Within ML-r²SCAN with HSE06 band edges, ZrVSi on β-Ga2O3(-201) (remark: this method failed a lab check) is found to have an n-type Schottky barrier of -0.3 eV.